# Neural-network predictions

compound; symmetry; theory; static ε_r
Zr4O11H6; C2; ML-r2SCANh; 14.8